These calculated values have been blurred a little, so none is exact

Compound & Space group & System & Method & Remark & Result \\
\hline
wurtzite GaN & - & Be on the Ga sublattice in the first coordination shell of a vacancy on the Ga sublattice & approximate HSE06 & Be_Ga–v_Ga(-4) may not be converged; Be_Ga–v_Ga can rearrange into a lower defect & distance of the -3/-4 level below the conduction band 0.12 eV \\
polar orthorhombic HfO2 & - & Ta on Hf's site & approximate HSE06 & some electrons of Ta_Hf(-4) may be the host's own; some electrons of Ta_Hf(-5) may be the host's own; Ta_Hf(-5) may not be converged & -4/-5 thermodynamic level below the CBM 0.42 eV \\
α-quartz SiO2 & - & N on O's site next to Sn on Si's site & approximate HSE06 & the host may rearrange around N_O–Sn_Si(+2) & ε(+2/+1) above the valence band maximum 0.69 eV \\
diamond cubic Si & Fd-3m & Pt_Si-S_Si complex & approximate HSE06 & - & ε(+1/0) referenced to the valence band edge 0.69 eV \\
wurtzite AlN & - & Ga_Al-Li_Al complex & approximate HSE06 & - & binding energy, neutral complex from neutral partners -0.02 eV \\
GeO2 & P42/mnm & +5 state of P_int, rutile & approximate r2SCAN & r2SCAN's barrier changed by +0.40 eV from the smaller supercell to the larger, so it may not be converged in the cell's size & migration enthalpy (along [0 0 1]) 1.42 eV \\
β-Si3N4 & - & Mg_Si-V_N complex & approximate HSE06 & - & ε(+1/-1) − E_V 1.48 eV \\
GaAs & - & interstitially diffusing C carrying total charge 0, zinc-blende, unpaired electrons: 2 & approximate HSE06 & The search reached its limit of time before it had tried every likely hop, so a lower path is likelier than usual; If the spin changes on the way, to 0 unpaired electrons, the barrier in r2SCAN could be as low as 0.86 eV; If the spin changes on the way, to 0 unpaired electrons, the barrier in HSE06 could be as low as 0.87 eV & migration barrier (in all three dimensions) 1 eV \\
4H-SiC & P63mc & vacant silicon site beside an O_C substitution & approximate HSE06 & v_Si can rearrange into a lower defect & pair binding energy at total charge 0 4.54 eV \\
α-Al2O3 & - & Ca_Al-Hf_Al complex & approximate HSE06 & - & ε(0/-1) referenced to the valence band edge 7.05 eV \\
HfZrO4 & Pc & C-on-O substitution adjacent to one La atom in place of a host Zr atom, an ordered alloy & approximate HSE06 & - & binding energy for C_O(+2) + La_Zr(-1) → C_O–La_Zr(+1) 0.97 eV \\
CaF2 & Fm-3m & La substituting for Ca paired with a Na atom occupying a Ca site & approximate HSE06 & the host may rearrange around La_Ca–Na_Ca(-2); the host may rearrange around La_Ca(-1) & binding energy (positive if they attract) (La_Ca(-1) + Na_Ca(-1) → La_Ca–Na_Ca(-2)) 0.02 eV \\